Ba2Si in Pnma, neutral Si vacancy, Si-rich
functional: ML-r2SCAN
formation energy: 1.7 eV

Ba4SiTe2 in No. 122, neutral Te monovacancy (VTe), μ_Te at the Te-rich limit
functional: ML-r2SCAN+rVV10
formation energy: 4.5 eV

Sr2FeAuO6 in No. 12, neutral O monovacancy (VO), μ_O at the O-rich limit
functional: ML-r2SCAN+U
formation energy: 1.6 eV

MgNiS2 in No. 122, neutral S monovacancy (VS), μ_S at the S-rich limit
functional: ML-r2SCAN
formation energy: 3.4 eV

MgZn2Be2Te5 in No. 156, neutral Mg monovacancy (VMg), μ_Mg at the Mg-rich limit
functional: ML-r2SCAN+rVV10
formation energy: 3.0 eV

Ca3Sc2O6 in No. 44, neutral Ca monovacancy (VCa), μ_Ca at the Ca-rich limit
functional: ML-r2SCAN
formation energy: 8.3 eV

Ta2NiRu in No. 225, neutral Ta monovacancy (VTa), μ_Ta at the Ta-rich limit
functional: ML-r2SCAN
formation energy: 1.3 eV

CaHf2Co4N7 in C2/m, neutral Ca vacancy, Ca-rich
functional: ML-r2SCAN
formation energy: 4.9 eV

double perovskite Sr2ErTaO6, neutral O monovacancy (VO), μ_O at the O-rich limit
functional: ML-r2SCAN
formation energy: 7.2 eV

SrAg2SiS4 in No. 23, neutral S monovacancy (VS), μ_S at the S-rich limit
functional: ML-r2SCAN
formation energy: 2.3 eV

Ni3MoSe3O12 in No. 119, neutral O monovacancy (VO), μ_O at the O-rich limit
functional: ML-r2SCAN
formation energy: 2.6 eV

Sc3Ag2Zn in No. 123, neutral Sc monovacancy (VSc), μ_Sc at the Sc-rich limit
functional: ML-r2SCAN
formation energy: 1.9 eV

MgTiO3 in No. 87, neutral O monovacancy (VO), μ_O at the O-rich limit
functional: ML-r2SCAN+U
formation energy: 6.1 eV

Na7Cu2Ag2TlAs4 in No. 8, neutral Ag monovacancy (VAg), μ_Ag at the Ag-rich limit
functional: ML-r2SCAN+rVV10
formation energy: 0.8 eV

AgScSe2 in No. 164, neutral Ag monovacancy (VAg), μ_Ag at the Ag-rich limit
functional: ML-r2SCAN
formation energy: 0.1 eV

ordered ScMg0.5Zn0.5 in No. 225, neutral Zn monovacancy (VZn), μ_Zn at the Zn-rich limit
functional: ML-r2SCAN
formation energy: 2.0 eV

MnCu2O4 in No. 135, neutral O monovacancy (VO), μ_O at the O-rich limit
functional: ML-r2SCAN+U
formation energy: 2.6 eV

ZrSi2 in No. 181, neutral Zr monovacancy (VZr), μ_Zr at the Zr-rich limit
functional: ML-r2SCAN
formation energy: 4.5 eV

CaNdInSe4 in No. 164, neutral Se monovacancy (VSe), μ_Se at the Se-rich limit
functional: ML-r2SCAN
formation energy: 2.2 eV

NaSc2AsS2 in No. 160, neutral S monovacancy (VS), μ_S at the S-rich limit
functional: ML-r2SCAN+rVV10
formation energy: 4.6 eV

Sr3Ta2Ni5As3Pd in No. 187, neutral Ni monovacancy (VNi), μ_Ni at the Ni-rich limit
functional: ML-r2SCAN
formation energy: 0.8 eV

BaSe2 in No. 15, neutral Ba monovacancy (VBa), μ_Ba at the Ba-rich limit
functional: ML-r2SCAN
formation energy: 6.8 eV

MgPd2Se3 in P41212, neutral Se vacancy, Se-rich
functional: ML-r2SCAN
formation energy: 2.7 eV

Na3Ba2GaAs2Se2 in Ibam, neutral Se vacancy, Se-rich
functional: ML-r2SCAN+rVV10
formation energy: 4.8 eV

YAu2Bi in No. 225, neutral Y monovacancy (VY), μ_Y at the Y-rich limit
functional: ML-r2SCAN
formation energy: 2.7 eV

TaSb3O7 in P21, neutral O vacancy, O-rich
functional: ML-r2SCAN
formation energy: 3.6 eV

UCd2SeTe4 in No. 82, neutral Te monovacancy (VTe), μ_Te at the Te-rich limit
functional: ML-r2SCAN
formation energy: 1.8 eV

famatinite-type Cu3AsSe4, neutral Cu monovacancy (VCu), μ_Cu at the Cu-rich limit
functional: ML-r2SCAN
formation energy: 0.4 eV

TaW4Si10 in No. 139, neutral W monovacancy (VW), μ_W at the W-rich limit
functional: ML-r2SCAN
formation energy: 3.0 eV

AuAlOSe in No. 129, neutral Au monovacancy (VAu), μ_Au at the Au-rich limit
functional: ML-r2SCAN
formation energy: -0.2 eV

Sr3La4Zn3Si9Rh in No. 166, neutral Sr monovacancy (VSr), μ_Sr at the Sr-rich limit
functional: ML-r2SCAN
formation energy: 3.1 eV

Ti9N8 in No. 162, neutral Ti monovacancy (VTi), μ_Ti at the Ti-rich limit
functional: ML-PBEsol
formation energy: 2.9 eV